Surrogate-model predictions for materials that may not exist (not simulated directly).

SNAS (Sr3Al3NbSi2O14), at a temperature of 300 K by ML-r2SCAN -> κL (isotopically pure) 2.75 W/m-K